Approximate values from a learned model for real and hypothetical materials (not first-principles results).

With ML-r²SCAN+rVV10 with HSE06 band edges, we obtain for Pd(111)/single-layer α-In<sub>2</sub>Se<sub>3</sub> (octahedral In down) (remark: this method failed a lab check) an electron barrier of -0.20 eV.